formula & space group & method & predicted least direct gap [eV] \\
\hline
Tl2Ni(CN)4 & P21/c & ML-r2SCAN & 2.5 \\
monoclinic MnV$_{2}$O$_{6}$ & C2/m & ML-HSE06 & 2.4 \\
orthorhombic Ba$_{2}$SrSnHg$_{2}$S$_{6}$ & Pmc2$_{1}$ & ML-r2SCAN+rVV10 & 1.4 \\
orthorhombic PbMnU$_{2}$O$_{8}$ & Cmmm & ML-HSE06 & 2.4 \\